Surrogate-model predictions

* 3C-SiC, V_Si-Li_i pair: estimated HSE06 (remark: shallow levels aren't counted) +1/0 charge-state transition energy above the VBM 0.39 eV
* HfO2 in Pca21, nearest-neighbor pair of the O vacancy and Be substituting for Hf: ML-estimated HSE06 pair binding energy for a Fermi level at the host's own trapped hole's level 1.26 eV
* monoclinic ZrO<sub>2</sub>, iodine atom occupying an oxygen lattice site next to a vanadium interstitial: ML-predicted HSE06 hybrid DFT E<sub>bind</sub> (I<sub>O</sub><sup>-</sup> + vanadium<sub>i</sub><sup>-</sup> ⇌ (I<sub>O</sub>–vanadium<sub>i</sub>)<sup>2-</sup>, energy released on pairing) 0.66 eV
* alpha-SnO in P4/nmm, V_O-Co_i complex: surrogate HSE06 (remark: shallow levels aren't counted) transition level for +2/+1 relative to the VBM 0.54 eV
* Y3Al5O12 in Ia-3d, mobile interstitial Sn carrying total charge 0, garnet: ML-r2SCAN migration energy 0.71 eV
* crystalline InGaZnO4, with Ga and Zn ordered in rows, substitutional Sn on the In sublattice next to interstitial Cr: ML-HSE06 binding energy (positive if they attract) (between neutral defects) 0.04 eV
* α-Al2O3 in R-3c, nearest-neighbor pair of a W_Al substitution and a Na_Al substitution: estimated HSE06 (remark: shallow levels aren't counted) CBM-referenced depth of ε(0/-1) 3.81 eV
* wurtzite GaN, nearest-neighbour configuration of Ti occupying one Ga site and Sc occupying one Ga site: surrogate HSE06 (remark: shallow levels aren't counted) +1/0 level, VBM-referenced 2.85 eV
* wurtzite ZnO in P63mc, Ga on Zn's site next to interstitial vanadium (V, which isn't a vacancy): surrogate DFT-HSE06 (remark: shallow levels aren't counted) triple donor level (3+/2+) above E<sub>v</sub> 1.44 eV
* ZrSiO4 in I41/amd, first-neighbour pair formed by one Al atom in place of a host Si atom and Cd substituting for Si: ML-HSE06 (remark: shallow levels aren't counted) ε(-1/-2) − E_V 1.7 eV
* 2H-WS2 in P63/mmc, N_S substitutional defect paired with the Sr_W substitutional defect at nearest-neighbour distance: estimated HSE06 energy gain upon N_S(-1) + Sr_W(-2) → N_S–Sr_W(-3) -0.58 eV
* CuAu-type InGaAs2, Be replacing a Ga atom paired with Zn on the Ga site, an ordered alloy: estimated HSE06 binding energy for all-neutral constituents -0.29 eV
* SiGe in F-43m, migration of interstitial Co, ordered zinc-blende, charge +2: estimated r2SCAN activation energy for migration 0.6 eV
* Sc2O3, vacancy-mediated C_O (V_O partner) carrying total charge 0, bixbyite: surrogate r2SCAN migration enthalpy 2.05 eV
* wurtzite AlN in P63mc, Ga substituting for N and Hf on the Al sublattice side by side: surrogate HSE06 binding energy of the pair in charge state +1 0.56 eV
* zinc-blende ZnS, first-neighbour pair formed by a single N interstitial and Mn at an interstitial site: surrogate HSE06 (remark: shallow levels aren't counted) thermodynamic charge transition level (+1/0) from the valence band 1.52 eV
* wurtzite BeO, substitutional Ga on the O sublattice next to Li on the Be site: ML-HSE06 (remark: shallow levels aren't counted) transition level above valence band (+1/0) 3.37 eV
* germanium, Co at a site normally held by Ge immediately neighbouring one N atom in place of a host Ge atom: ML-HSE06 (remark: shallow levels aren't counted) energy of the -1/-2 transition below the conduction band bottom 0.05 eV
* diamond (C), Zn_C substitutional defect as a nearest neighbour of Si on the C sublattice: ML-predicted HSE06 (remark: shallow levels aren't counted) ε(+1/0) above the valence band maximum 0.11 eV
* CaF2 in Fm-3m, interstitial F beside C substituting for F: ML-estimated HSE06 energy lowering upon pairing, C_F(+3) + F_i(-1) → C_F–F_i(+2) 3.88 eV
* low quartz (SiO2), nearest-neighbour configuration of interstitial Cr and substitutional S on the O site: estimated HSE06 energy gain upon S_O(0) + Cr_i(+1) → S_O–Cr_i(+1) 0.3 eV
* BAs in F-43m, Ta on interstitial sites with charge 0, zinc-blende: surrogate r2SCAN rate-limiting migration barrier 2.61 eV
* MoS2 in P63/mmc, interstitial W atom [+1], bulk 2H: ML-r2SCAN diffusion barrier 1.27 eV
* β-Ga2O3, complex of Sb on the Ga site and interstitial C: ML-HSE06 (remark: shallow levels aren't counted) transition level below conduction band (+1/0) 0.99 eV